Surrogate-model predictions

We ran ML-HSE06 hybrid DFT on the Mn-Be pair (Mn$_{\mathrm{In}}$–Be$_{\mathrm{In}}$) in bixbyite In$_2$O$_3$ (remark: shallow levels aren't counted) and found that its acceptor ionization energy (0/-1) is 1.95 eV.

We ran surrogate HSE06 hybrid DFT on Ca on Hf's site next to La on Hf's site in HfO2 (Pca21) (remark: shallow levels aren't counted) and found that its (-1/-3) thermodynamic transition level above the valence band edge is 1.49 eV.

We ran ML-estimated HSE06 hybrid DFT on the P-Be pair (P$_{\mathrm{O}}$–Be$_{\mathrm{Si}}$) in alpha-quartz SiO$_2$ (remark: shallow levels aren't counted) and found that its (-2/-3) thermodynamic transition level above the valence band edge is 6.35 eV.

When the Ni-Ge pair (Ni$_{\mathrm{i}}$–Ge$_{\mathrm{Al}}$) in α-Al$_2$O$_3$ is calculated with ML-predicted HSE06 hybrid DFT (remark: shallow levels aren't counted), the (+3/+2) thermodynamic transition level above the valence band edge is 2.18 eV.